Estimated by a model fitted to DFT

Calculations on interstitial Be next to interstitial Ga in wurtzite GaN (space group P63mc) with estimated HSE06 yield a pair binding energy (Be_i(+2) + Ga_i(+3) → Be_i–Ga_i(+5)) of -2.05 eV. With ML-HSE06, we obtain for the Zr-on-C substitution as a nearest neighbour of a single Cu interstitial in 3C-SiC a binding energy (positive if they attract) (between neutral defects) of 0.7 eV. Calculations on platinum migration by the interstitial mechanism in Cu2O (space group Pn-3m) (cuprite, charge 0) with estimated HSE06 yield a hopping barrier for long-range diffusion of 0.8 eV. With surrogate HSE06, we obtain for the 1NN complex of a single Nb atom replacing In with an extra Cr atom between lattice sites in bixbyite In2O3 (space group Ia-3) a binding energy (positive if they attract) (Nb_In(+2) + Cr_i(0) + e⁻ → Nb_In–Cr_i(+1)) of 0.35 eV. With ML-predicted HSE06, we obtain for the first-neighbour pair formed by Li substituting for Zn and an extra Mn atom between lattice sites in zinc-blende ZnSe an association energy for Li_Zn(-1) + Mn_i(+1) → Li_Zn–Mn_i(0) of 0.75 eV. Calculations on a P atom occupying a Zr site beside a Hf_O substitution in HfZrO4 (space group Pc) (an ordered alloy) with ML-HSE06 yield a binding energy of the -2 complex of 3.13 eV. Calculations on copper in place of one yttrium atom next to strontium at an yttrium site in bixbyite Y2O3 with ML-predicted HSE06 (remark: shallow levels aren't counted) yield a -2/-3 level, VBM-referenced of 2.95 eV. Calculations on Se on O's site next to a vacancy of O in hexagonal La2O3 with surrogate HSE06 (remark: shallow levels aren't counted) yield an energy of the +4/+2 transition above the valence band top of 1.43 eV.